According to ML-r2SCAN meta-GGA, CaAl2ZrO6 [C2/c] has a mean electron effective mass of 2.51 m_e.
At the ML-r²SCAN+rVV10 level, Mo(110)/MoSSe monolayer (S side down) shows a unrelaxed work of separation of 1.95 J/m².
According to ML-r2SCAN meta-GGA, the (112̄0) surface of Fe₄CoSb (iron cobalt antimonide) [P3m1, #156] has a work function of 4.51 eV.
At the ML-r²SCAN+rVV10 with HSE06 band edges level, the hexagonal Re(101̄0)/cubic NaCl(100) interface (remark: this method failed a lab check) shows an electron barrier of 2.29 eV.